Surrogate-model predictions

HfZrO4 (Pc), single Ca atom replacing Hf with Li at an interstitial site as its nearest neighbour, an ordered alloy / estimated HSE06 / reaction energy gain for Ca_Hf(-2) + Li_i(+1) → Ca_Hf–Li_i(-1): 0.57 eV
HfO2 (Pca21), Ca on the Hf site paired with Ca on the Hf site / surrogate HSE06 / fixed-charge binding energy for Ca_Hf(-2) + Ca_Hf(-2) → Ca_Hf–Ca_Hf(-4): -0.67 eV
β-Ga2O3, iron atom occupying a gallium site paired with scandium in place of one gallium atom / ML-HSE06 (remark: shallow levels aren't counted) / transition level above valence band (0/-1): 3.74 eV
alpha-quartz SiO2, substitutional Ba on the Si site with F substituting for O as its nearest neighbour / ML-estimated HSE06 / energy released by the reaction Ba_Si(-2) + F_O(-1) → Ba_Si–F_O(-3): 0.19 eV
cubic BN, nearest-neighbor pair of As replacing a B atom and Al in place of one B atom / ML-HSE06 / binding energy of the neutral pair: 0.2 eV
wurtzite GaN, complex of an extra Fe atom between lattice sites and Ge on the Ga sublattice at nearest-neighbour separation / surrogate HSE06 / energy released by the reaction Ge_Ga(+1) + Fe_i(+1) → Ge_Ga–Fe_i(+2): -0.55 eV
w-AlN, complex of the Si_Al substitutional defect and the Sr_Al substitutional defect at nearest-neighbour separation / ML-estimated HSE06 (remark: shallow levels aren't counted) / +2/+1 ionization level above the VBM: 0.28 eV
silicon, interstitial Cl next to interstitial Na / estimated HSE06 (remark: shallow levels aren't counted) / +2/+1 charge-state transition energy above the VBM: 0.7 eV